1. AgMgScF6 in P-31c: ML-r2SCAN+U magnetization M 0.000 μ_B/atom
2. monoclinic Ge1 Ir2 O6 in Cc: ML-DFT (r2SCAN) elastic stiffness C11 370 GPa